ML estimates

[ML-r2SCAN meta-GGA] LiCrTi2N4 (0 1 1) in Imma: ΔE_H* (r2SCAN) = -0.64 eV
[ML-RPBE] Ba2Mn2Rh15 (10-11) in R-3m: RPBE adsorption energy of H = -0.54 eV
[ML-RPBE] Sr3Mg5Zn7Ge (1 1 0) in I-43m: RPBE adsorption energy of O = -1.77 eV
[ML-RPBE] Ti7V2Sn2C8 (10-10) in P3m1: energy of adsorption of CO (GGA-RPBE) = -1.34 eV
[ML-RPBE] Ni3SiGe2 (10-11) in P6/mmm: RPBE adsorption energy of H = -0.22 eV
[an ML model of the study of adsorption in HSE06 (starting from r2SCAN's structures)] V4Cr5Al (20-21) in P-3m1: hybrid-DFT (HSE06) adsorption energy for *S = -3.40 eV
[ML-RPBE] Co2TcRu (1 0 0) in Fm-3m: energy of adsorption of CO (GGA-RPBE) = -1.79 eV
[ML-RPBE] Ti4BiZnN2 in P-6m2, (10-10) surface: RPBE adsorption energy of Cl = -1.93 eV
[an ML model of the study of adsorption in HSE06 (starting from r2SCAN's structures)] Mn2Co3 (1 1 2) in I4/mmm: E_ads of OH (HSE06) = -0.85 eV
[an ML model of the study of adsorption in HSE06+D4 (starting from r2SCAN's structures)] SrCaHfZrP2N2 (10-14) in R-3m: ΔE_Cl* (HSE06+D4) = -1.57 eV
[ML-r2SCAN meta-GGA] ScAlSn7O15 in C2/m, (001) surface: ΔE_F* (r2SCAN) = 0.03 eV
[ML-RPBE] Pt3CuAl4 (1 1 0) in Im-3m: RPBE adsorption energy of S = -1.12 eV
[ML-RPBE] ScNiB3 (0001) in P3m1: RPBE adsorption energy of O = 0.90 eV
[ML-RPBE] CrSiTe4 in C2/m, (20-1) surface: RPBE adsorption energy of H = 0.33 eV
[ML-RPBE] Ca3Al2Ge2 in Immm, (001) surface: energy of adsorption of CO (GGA-RPBE) = -0.54 eV
[an ML model of the study of adsorption in HSE06+D4 (starting from r2SCAN+rVV10's structures)] MgZn3S4 in Pmn21, (010) surface: ΔE_S* (HSE06+D4) = 0.83 eV
[ML-r2SCAN meta-GGA] Al15InSnHg9 (0 0 1) in P4/mmm: ΔE_H* (r2SCAN) = 0.25 eV
[an ML model of the study of adsorption in HSE06+D4 (starting from r2SCAN's structures)] Co2AlSi2 (11-20) in P-3m1: ΔE_ads(CO) at the HSE06-D4 level = -2.12 eV
[an ML model of the study of adsorption in HSE06 (starting from r2SCAN's structures)] MgPd8 (1 1 2) in I4/mmm: E_ads of CO (HSE06) = -2.09 eV
[an ML model of the study of adsorption in HSE06+D4 (starting from r2SCAN's structures)] LaAgZnGe2 (1 1 6) in I-4m2: ΔE_O* (HSE06+D4) = -0.74 eV
[an ML model of the study of adsorption in HSE06 (starting from r2SCAN's structures)] ZnInSnS4 (0 1 0) in Imma: hybrid-DFT (HSE06) adsorption energy for *S = 0.47 eV
[ML-RPBE] LuYO3 (10-11) in P63/mmc: RPBE adsorption energy of O = 1.17 eV
[ML-r2SCAN meta-GGA] LaTc6Au (0001) in P-6m2: ΔE_NH3* (r2SCAN) = -0.90 eV
[an ML model of the study of adsorption in HSE06+D4 (starting from r2SCAN's structures)] La15Cu3Te3As14 (2 0 1) in C2/m: ΔE_ads(OH) at the HSE06-D4 level = -1.04 eV